Neural-network predictions for known or invented materials.

We ran ML-hybrid DFT (HSE06) on a S atom occupying a P lattice site (S$_{\mathrm{P}}$) in AlP (F$\bar{4}$3m, No. 216) (remark: further charges may be stable) and found that its (+1/0) charge transition level above the VBM is 2.29 eV.
We ran ML-r2SCAN with HSE06 band edges on an O-site vacancy (V$_{\mathrm{O}}$) in Mg$_{5}$CaO$_{6}$ (C2/m, No. 12) (remark: further charges may be stable) and found that its (+1/0) charge transition level above the VBM is 3.99 eV.
When Sn on Ga's site in InGa7As8 (F-43m) is calculated with ML-DD-RSH-CAM (remark: further charges may be stable), the (+1/0) charge transition level above the VBM is 1.17 eV.
When Bi on La's site in LaBi2O4I (P4/mmm) is calculated with ML-r2SCAN with HSE06 band edges (remark: further charges may be stable), the (+1/0) charge transition level above the VBM is 0.26 eV.
We ran ML-r2SCAN with HSE06 band edges on an As atom occupying a S lattice site (As$_{\mathrm{S}}$) in ullmannite-type BiIrS (remark: further charges may be stable) and found that its (+1/0) charge transition level above the VBM is 0.19 eV.
We ran ML-r2SCAN with HSE06 band edges on an Al atom occupying a Ca lattice site (Al$_{\mathrm{Ca}}$) in Ca$_{3}$B$_{2}$N$_{4}$ (Pnnm, No. 58) (remark: further charges may be stable) and found that its (+1/0) charge transition level above the VBM is 3.10 eV.
We ran ML-hybrid DFT (HSE06) on a Cl atom occupying an O lattice site (Cl$_{\mathrm{O}}$) in AgAlO$_{2}$ (Pna2$_{1}$, No. 33) (remark: further charges may be stable) and found that its (+1/0) charge transition level above the VBM is 2.35 eV.
When a vanadium atom occupying a Zn lattice site in Ag$_{2}$ZnIn$_{2}$S$_{5}$ (Cm, No. 8) is calculated with ML-DD-RSH-CAM (remark: further charges may be stable), the (+1/0) charge transition level above the VBM is 0.91 eV.
We ran ML-r2SCAN+rVV10 with HSE06 band edges on interstitial Cl in InOCl (Pmmn) (remark: further charges may be stable) and found that its (+1/0) charge transition level above the VBM is 1.80 eV.
When interstitial H in CdSiN2 (I-42d) is calculated with ML-r2SCAN with HSE06 band edges (remark: further charges may be stable), the (+1/0) charge transition level above the VBM is 2.99 eV.
When an O atom occupying a P lattice site (O$_{\mathrm{P}}$) in BaGe$_{2}$P$_{2}$ (P4$_{2}$mc, No. 105) is calculated with ML-DD-RSH-CAM (remark: further charges may be stable), the (+1/0) charge transition level above the VBM is 0.85 eV.
When Dy on Cu's site in La3CuSiS7 (P63) is calculated with ML-hybrid DFT (HSE06) (remark: further charges may be stable; 4f levels left out), the (+1/0) charge transition level above the VBM is 2.52 eV.